Machine-learning estimates (not first-principles results).

Within ML-r2SCAN meta-GGA, rhombohedral Co6Cd (R-3, no. 148) is found to have a cohesive energy of 4.06 eV/atom.
Ra3As4O (P21/c) was studied in ML-r²SCAN+rVV10, where its cohesive energy equals 3.95 eV/atom.
Ba2(PO4)I (P4/nbm) was studied in ML-r2SCAN meta-GGA, where its cohesive energy equals 5.39 eV/atom.
orthorhombic MnNiGe (Pnma, no. 62) was studied in ML-r2SCAN meta-GGA, where its cohesive energy equals 4.25 eV/atom.
Pd4Au4Sn (I4/mmm) was studied in ML-r2SCAN meta-GGA, where its cohesive energy equals 3.92 eV/atom.
tetragonal LaTi2Ir2 (I4/mmm, no. 139) was studied in ML-r2SCAN meta-GGA, where its cohesive energy equals 6.38 eV/atom.
PdCoZnIn (P4/nmm) was studied in ML-r2SCAN meta-GGA, where its cohesive energy equals 3.37 eV/atom.
hexagonal Li3In3Ga5 (P6_3mc, no. 186) was studied in ML-r²SCAN+rVV10, where its cohesive energy equals 2.71 eV/atom.
hexagonal Sr5Ga5Sn (P-6m2, no. 187) was studied in ML-r2SCAN meta-GGA, where its cohesive energy equals 2.97 eV/atom.
Within ML-r2SCAN meta-GGA, orthorhombic TiZrSi (Ima2, no. 46) is found to have a cohesive energy of 5.80 eV/atom.
VP2Ru2AuSe5 (Pmmn) was studied in ML-r²SCAN+rVV10, where its cohesive energy equals 4.32 eV/atom.
monoclinic KZn2SiP3 (P2_1, no. 4) was studied in ML-r2SCAN meta-GGA, where its cohesive energy equals 3.10 eV/atom.
monoclinic Ba7Si3Se2 (C2/c, no. 15) was studied in ML-r2SCAN meta-GGA, where its cohesive energy equals 3.88 eV/atom.
MoPN3 (P63/mmc) was studied in ML-r²SCAN+rVV10, where its cohesive energy equals 5.25 eV/atom.
Within ML-r2SCAN meta-GGA, orthorhombic MgBe2O3 (Imm2, no. 44) is found to have a cohesive energy of 5.79 eV/atom.
Within ML-r2SCAN meta-GGA, CaIrZnGa (Cmc21) is found to have a cohesive energy of 3.90 eV/atom.